Estimates, from a fitted model

ML-estimated formation energy [eV/atom]
NaPrS2: -2.1
Li2Se0.1S0.9: -1.5
cubic Rb2Fe (Fd-3m, cubic): 0.24
Eu2Tl3I3O6F10: -2.1
Mg5ZnO6: -2.9
SmHoSn2O7: -2.9
KCeAg3As3F22: -2.4
Zr4Ga: -0.34
KHfBrO2F6: -2.5
YbS(SH): -1.5
Pt3Tl4: -0.18
AlGa3F12: -3.2
SrCaH4: -0.62
PF2: -2.1
tetragonal Pd2Sb (P4/nmm, tetragonal): -0.50
Rb4GeBr6: -1.6